Estimates, from a fitted model

# ML-estimated band-gap energy [electron-volts]
Cs₅AlSnBr₅F₇: 3.90
ZnIn4As4Se: 0.67
K₀.₉Cs₀.₁I: 5.83
LiP2O5: 7.79
K₂AgBi(ICl₂)₂: 2.36
Sr₂O₅S₂F₂: 5.44
K0.1Rb0.9CeO2: 3.27
Ag₅P(S₂F)₂ (Amm2): 2.60